Formula  Symmetry  Theory  Modulus of rigidity (G) [GPa]
YNiSb (yttrium nickel antimonide)  F-43m, No. 216  ML-DFT-r2SCAN  63